Please note that all values here are machine-learned estimates of the indicated method's results, not actual calculations or measurements. Some random noise has been added.

This section concerns interstitial Al attached to the Zn4V complex in germanium (remark: all defects neutral), whose interstitial-to-cluster binding energy in ML-predicted HSE06 is about 2.7 eV.
When the 1NN complex of an interstitial S atom with one Ca atom in place of a host Ge atom in germanium is treated with ML-predicted HSE06, the binding energy (drop in energy from two distant neutral defects to one neutral pair) is 1.9 eV.
The ML-predicted HSE06 prediction for the interstitial-to-cluster binding energy of a single Pd interstitial held at a complex of one vacancy and four B on adjoining lattice sites in germanium (remark: all defects neutral) is 2.94 eV.
The ML-predicted HSE06 functional places the binding energy (cost of moving the two defects far apart, all species neutral) for the 1NN complex of substitutional Cr on the Ge site with substitutional As in Ge (Fd-3m) at 1.5 eV.
In this work, the defect-pair binding energy for the Pd interstitial adjacent to a single Ni atom replacing Si in silicon (remark: all defects neutral) at the ML-predicted HSE06 level is about 1.6 eV.
For the binding energy (energy released when two neutral defects form a neutral pair) for one P atom in place of a host Ge atom next to a single Co interstitial in germanium, the ML-predicted HSE06 value is 0.8 eV.
